Values estimated by a neural network.

With ML-r²SCAN, we obtain for Zn10Co5Mo3 in Imm2 an estimated energy band gap of 0.00 eV.
With ML-HSE, we obtain for monoclinic IrSiS in P21 a high-frequency dielectric constant ε∞ of 12.6.